Estimates, from a fitted model

# ML-estimated band gap [electron volts]; ML-estimated atomic volume [Å³]; ML-estimated melting point T_m [K]; ML-estimated static permittivity; ML-estimated maximum zone-centre phonon frequency [wavenumbers]
Cs₀.₃₈Rb₀.₆₂SnI₃ (Pnma, no. 62), 1.63, 43.1, 644, 20.9, 128
BaO₆Sr₂Te, 4.09, 15.46, 2227, 14.4, 733
ZnMo₀.₇W₀.₃O₄, 3.48, 13.34, 1363, 10.1, 942
Na₃.₈Eu₂.₂As₄Ir (P6₃mc, no. 186), 0.58, 24.3, 1277, 14.1, 258
CaGe2Te5, 0.62, 31.1, 896, 22.0, 240
Cd₃Cl₆CuO₁₉, 3.70, 14.77, 565, 5.9, 1157
Cs2MnSn3S8, 2.27, 28.7, 1058, 10.6, 399
NaHf2InO6 (Pbca), 4.62, 12.27, 2179, 22.6, 783